Machine-learning estimates, not calculations

With surrogate r2SCAN, we obtain for diffusing F interstitials in fcc Ag a kinetic barrier to long-range diffusion of 0.3 eV.
Calculations on the Ge interstitial paired with Nb substituting for Ge at nearest-neighbour distance in rutile GeO2 in P42/mnm with ML-predicted HSE06 (remark: shallow levels aren't counted) yield a +3/+1 level relative to the VBM of 3.01 eV.
Calculations on one K atom in an interstitial position as a nearest neighbour of I at a site normally held by N in orthorhombic Si2N2O with ML-estimated HSE06 (remark: shallow levels aren't counted) yield a ε(+1/-1) − E_V of 5.01 eV.
With surrogate HSE06, we obtain for an Ag_Si substitution paired with Se in place of one Si atom in silicon a binding energy of the complex formed via Ag_Si(0) + Se_Si(+1) → Ag_Si–Se_Si(+1) of 1.76 eV.
Calculations on In(i) [+1] in ZnSe (zinc-blende) with ML-predicted r2SCAN yield a kinetic barrier to long-range diffusion of 1.04 eV.
With surrogate HSE06, we obtain for Fe at a Hf site paired with interstitial Co in monoclinic HfO2 in P21/c a complex binding energy, Fe_Hf(-1) + Co_i(+1) → Fe_Hf–Co_i(0) of 1.24 eV.
Calculations on the first-neighbour pair formed by a single C atom replacing O and Ag at a site normally held by In in bixbyite In2O3 in Ia-3 with ML-estimated HSE06 yield a binding energy with pair and constituents neutral of 5.68 eV.
With estimated HSE06, we obtain for As replacing a Ge atom paired with a Ga_Si substitution in zinc-blende SiGe (an ordered alloy) a fixed-charge binding energy (q = 0) of 0.63 eV.
With ML-predicted HSE06, we obtain for substitutional Si on the O site in the first coordination shell of substitutional Sr on the Zr site in monoclinic ZrO2 (remark: shallow levels aren't counted) a E(+4/+2) − E_VBM of 2.66 eV.
Calculations on Ag on Si's site next to a vacancy of N in β-Si3N4 with ML-estimated HSE06 yield a binding energy associated with Ag_Si(-3) + v_N(0) → Ag_Si–v_N(-3) of 2.54 eV.
With ML-estimated HSE06, we obtain for an empty Ti lattice site adjacent to an empty Ti lattice site in rutile TiO2 a binding energy (positive if they attract) (between neutral defects) of 0.62 eV.
With ML-estimated HSE06, we obtain for diffusing Au interstitials carrying total charge +3 in rhombohedral LiTaO3 a migration barrier of 2.24 eV.
With ML-HSE06, we obtain for the nearest-neighbour pair of Fe on the In sublattice and P substituting for Ga in In0.5Ga0.5As, with In and Ga in alternate (001) planes (the real alloy is mostly random) an equilibrium binding energy at the conduction band's bottom of 0.37 eV.
Calculations on a missing Ga atom next to a N atom at an interstitial site in wurtzite GaN in P63mc with ML-HSE06 (remark: shallow levels aren't counted) yield a thermodynamic charge transition level (+2/+1) from the valence band of 0.73 eV.
With ML-estimated HSE06, we obtain for the F interstitial carrying total charge +1 in SiC in F-43m (3C) an energy barrier for diffusion (excluding formation) of 2.73 eV.
With estimated HSE06, we obtain for the K_Al-Mg_Al complex in wurtzite AlN (remark: shallow levels aren't counted) a transition level above valence band (0/-1) of 1.09 eV.
With estimated HSE06, we obtain for a nearest-neighbor pair of Fe in place of one Zn atom and Al at a Zn site in zinc-blende ZnS (remark: shallow levels aren't counted) a transition level above valence band (+2/+1) of 0.16 eV.
Calculations on a complex of Fe on the Ga site and a K atom at an interstitial site in β-Ga2O3 with estimated HSE06 (remark: shallow levels aren't counted) yield a +1/0 ionization level above the VBM of 3.19 eV.
With ML-estimated HSE06, we obtain for the I-on-O substitution immediately neighbouring a single La atom replacing Zn in crystalline InGaZnO4, with Ga and Zn ordered in rows an energy released by the reaction I_O(+2) + La_Zn(+1) → I_O–La_Zn(+3) of -0.5 eV.
With ML-HSE06, we obtain for the nearest-neighbour configuration of B at a site normally held by N and a single Hf atom replacing B in zinc-blende BN an energy released by the reaction B_N(-2) + Hf_B(+1) → B_N–Hf_B(-1) of 2.59 eV.
With ML-estimated HSE06, we obtain for one Cl atom in place of a host C atom with Ti occupying one C site as its nearest neighbour in diamond (remark: shallow levels aren't counted) a transition level above valence band (-1/-2) of 4.63 eV.
With estimated HSE06, we obtain for F on O's site next to S on O's site in rhombohedral LaAlO3 in R-3c a binding energy (positive if they attract) (F_O(+1) + S_O(+4) → F_O–S_O(+5)) of -0.34 eV.
With ML-predicted HSE06, we obtain for the O monovacancy next to As at a site normally held by O in MgO in Fm-3m a neutral complex dissociation energy of 1.95 eV.
With ML-estimated HSE06, we obtain for Ta on Al's site next to interstitial Cu in α-Al2O3 (remark: shallow levels aren't counted) a thermodynamic +4/+3 level above the valence band of 1.89 eV.
With surrogate HSE06, we obtain for a nearest-neighbor pair of an extra, interstitial Li atom and a P atom occupying an In site in zinc-blende InP in F-43m (remark: shallow levels aren't counted) a +3/+1 ionization level above the VBM of 0.48 eV.
Calculations on the Ni_W-Zr_W pair in 2H-WSe2 in P63/mmc with ML-predicted HSE06 yield a defect-pair binding energy for Ni_W(-1) + Zr_W(-2) → Ni_W–Zr_W(-3) of -0.67 eV.
With ML-estimated HSE06, we obtain for Mg on Mo's site next to interstitial Cl in bulk 2H-MoS2 a pair binding energy at total charge -1 of 1.78 eV.
With ML-estimated r2SCAN, we obtain for migration of interstitial nitrogen in SnO2 in P42/mnm (rutile, charge -1) a migration barrier of 1.59 eV.
With surrogate HSE06, we obtain for an interstitial F atom adjacent to a single Na interstitial in quartz (SiO2) in P3221 (remark: shallow levels aren't counted) a 0/-2 level below the conduction band minimum of 0.26 eV.
With ML-HSE06, we obtain for Nb on Ga's site next to interstitial Ni in zinc-blende GaAs a binding energy (positive if they attract) (Fermi level at the valence band's top) of -0.18 eV.
With ML-predicted r2SCAN, we obtain for Be substituting Ti and migrating via a Ti vacancy in Ti (hcp) a hopping barrier for long-range diffusion of 0.9 eV.
With estimated HSE06, we obtain for a La atom occupying a Zr site next to Na at a Hf site in Hf0.5Zr0.5O2 in hafnia's polar orthorhombic form, with Hf and Zr in alternate (001) planes (remark: shallow levels aren't counted) a transition level above valence band (0/-1) of 1.06 eV.